Surrogate-model predictions

crystal, symmetry, system, theory, remark, result
periclase (MgO), -, complex of Li substituting for Mg and a single Fe atom replacing Mg at nearest-neighbour separation, estimated HSE06, shallow levels aren't counted, transition level above valence band (0/-1) 3.88 eV
InGaZnO4, P2/m, "complex of an aluminum atom occupying a gallium site and titanium in place of one zinc atom, an ordered alloy", ML-estimated HSE06, -, Fermi-level-dependent binding energy at the conduction band's bottom 0.02 eV
m-ZrO2, -, nearest-neighbor pair of Y replacing a Zr atom and W at a Zr site, estimated HSE06, shallow levels aren't counted, +1/0 thermodynamic level below the CBM 2.05 eV
bulk 2H-WSe2, -, Ta_W substitutional defect adjacent to interstitial Mn, ML-estimated HSE06, -, fixed-charge binding energy (q = +1) 0.96 eV